# Approximate values from a learned model for materials that may not exist

Within ML-r2SCAN with HSE06 band edges, Sb on the Se site in Ba2B4Se13 (P2_1/c) (remark: further charges may be stable) is found to have an E(0/-) - E_VBM of 0.97 eV.
Ba3Hf2Se7 (Cmmm) was studied in ML-HSE06 hybrid DFT, where its predicted electronic band gap equals 0.84 eV.
Within ML-r2SCAN with HSE06 band edges, C on N's site in GaAl2N3 (Cc) (in the growth that favours it most) (remark: further charges may be stable) is found to have a ΔHf (EF = E_VBM + Eg/2) of 2.62 eV.
Within ML-r2SCAN meta-GGA, Ca3ZrZn4 (Immm) is found to have an incompressibility of 46.7 GPa.
Within ML-r2SCAN+rVV10 with HSE06 band edges, Fm-3m Ni(111) on F-43m HfPdSn(110) (remark: this method failed a lab check) is found to have an n-type Schottky barrier height of 0.23 eV.
an In0.1875Ga0.8125As0.6875Sb0.3125/InxGa1−xP (x = 0.9375) heterostructure, pseudomorphic on In0.75Al0.25As(110) was studied in ML-HSE06 + spin-orbit coupling (remark: this method failed a lab check), where its valence band lineup (first layer measured from the second layer) equals 0.69 eV.
monolayer SnO on Ti2CCl2 was studied in ML-r2SCAN+rVV10, where its unrelaxed work of adhesion equals 0.19 J/m².
a-W0.75Ta0.18Ge0.07O2.84 was studied in ML-r2SCAN with HSE06's shift (remark: a learned potential made the glass; this method failed a lab check), where its predicted E_Tauc equals 4.03 eV.
Re6RuMn (P-6m2) was studied in ML-HSE06 hybrid DFT, where its ΔEf equals -0.05 eV/atom.
Tb2PtCu (P2_1/m) was studied in ML-r2SCAN meta-GGA, where its plasma energy ħω_p (r2SCAN) equals 4.07 eV.
K3Tl2ScO6 (C2/m) was studied in ML-r2SCAN meta-GGA, where its ΔEf equals -1.79 eV/atom.
Within ML-r2SCAN with HSE06 band edges, F on the O site in BaSi2O5 (Pnma) (in the growth that favours it most) (remark: further charges may be stable) is found to have a ΔHf (EF = E_VBM + Eg/2) of 0.09 eV.
Within ML-r2SCAN meta-GGA, TiTa3Mn8 (P3m1) is found to have an intraband plasma frequency of 1.54 eV.
Within ML-r2SCAN+rVV10, cubic niobium monoxide (110) on α-Al4SiC4 (10-10) (remark: this method failed a lab check) is found to have a work of separation per unit area of 2.53 J/m².
Ba2PtGa (Amm2) was studied in ML-r2SCAN meta-GGA, where its predicted electronic band gap equals 0.00 eV.
SrMgScF7 (P21/c) was studied in ML-r2SCAN+U, where its incompressibility equals 72 GPa.
Within ML-r2SCAN+U+rVV10, MgMn5Br12 (C2/m) is found to have a CBM effective mass of 2.47 m_0.
Within ML-r2SCAN+rVV10, a neutral Sb monovacancy in SbYSe3 (Pnma) (Sb-rich) is found to have an E_f of 2.50 eV.
Within ML-r2SCAN+rVV10 with HSE06 band edges, the fcc platinum (110)/orthorhombic distrontium germanide (010) contact (remark: this method failed a lab check) is found to have an n-type Schottky barrier height of 0.54 eV.
Within an ML model of a dielectric-dependent hybrid + spin-orbit coupling, a strontium zirconate/sodium antimonate heterostructure, pseudomorphic on KNbO3(001) (remark: this method failed a lab check) is found to have a conduction band lineup (second layer measured from the first layer) of -3.27 eV.
Within ML-r2SCAN+rVV10, orthorhombic cesium lead bromide (010) on cubic barium stannate (100) (remark: this method failed a lab check) is found to have a work of separation per unit area of 1.09 J/m².
Within ML-r2SCAN+U, Nb3V(PO4)6(010) surface (P1) (from the bulk band edges) is found to have an ionisation energy of 7.58 eV.
Within ML-r2SCAN meta-GGA, KGe3TaO9 (P-6c2) is found to have a CBM effective mass of 0.61 m_0.
Nb7B6N3(131) surface (Cmmm) was studied in ML-r2SCAN meta-GGA, where its work function Φ equals 3.82 eV.